Properties predicted by machine learning for known or invented materials (not calculations):

[ML-r2SCAN+rVV10] TaCu3SeS6 (space group P321) (remark: without LO-TO splitting): top optical phonon = 425 cm⁻¹
[ML-HSE06+D3] CuOCl5 (space group C2): estimated band gap = 1.84 eV